Formula & Space group & Method & Intraband plasma frequency [eV] \\
\hline
La2Pt3ZnP4 & P-4m2 & ML-r²SCAN & 3.41 \\
SrMn2B2 & No. 125 & ML-r²SCAN & 2.20 \\
TiNbAl & No. 194 & ML-r²SCAN & 3.17 \\
Ti5Ir6Cu & Immm & ML-r²SCAN & 3.42 \\
MnRhAu2 & No. 123 & ML-r²SCAN & 4.73 \\
YCo3 & No. 166 & ML-r²SCAN & 2.87 \\
Ta9Ti18Al2N34 & No. 212 & ML-r²SCAN & 3.10 \\
SrPt4Sb4 & No. 87 & ML-r²SCAN & 3.04 \\
Li2CaAl3Cu6 & No. 63 & ML-r²SCAN & 5.10 \\
CaSnIn2 & No. 123 & ML-r²SCAN & 7.32 \\
CrTa2V2B6 & No. 65 & ML-r²SCAN & 3.46 \\
ZnCoNiAl & No. 216 & ML-r²SCAN & 4.74 \\